Estimated by a model fitted to DFT

According to ML-estimated HSE06, Zn substituting for Ge and a vacancy on the Ge sublattice on neighbouring sites in germanium (remark: shallow levels aren't counted) has a transition level above valence band (-2/-3) of 0.64 eV. At the ML-HSE06 level, the Nb_Ga-Zr_Ga pair in wurtzite GaN (remark: shallow levels aren't counted) shows a location of ε(+2/+1) above the valence band edge of 2.12 eV. At the ML-estimated HSE06 level, the 0 state of Zn on interstitial sites in C (Fd-3m) (diamond-cubic) shows an activation energy for migration of 2.4 eV. According to ML-predicted HSE06, Na on the Ge site paired with a missing O atom in rutile GeO2 (remark: shallow levels aren't counted) has a +2/+1 level relative to the VBM of 0.24 eV. According to surrogate HSE06, the Si_Hf-Te_O complex in HfZrO4 (Pc) (an ordered alloy) has a complex binding energy for total charge +2 of 2.23 eV. According to surrogate r2SCAN, the Cl_O–V_O complex in charge state -1 in ZrO2 (P21/c) (monoclinic) has a migration barrier of 2.86 eV. According to ML-estimated HSE06, the Zn_Ti substitutional defect and a single Cl atom replacing O side by side in anatase TiO2 (remark: shallow levels aren't counted) has a ε(+1/-1) above the valence band maximum of 1.4 eV. At the ML-HSE06 level, interstitial F next to a Li_i interstitial in monoclinic HfO2 (remark: shallow levels aren't counted) shows a position of the 0/-2 level above the VBM of 5.68 eV.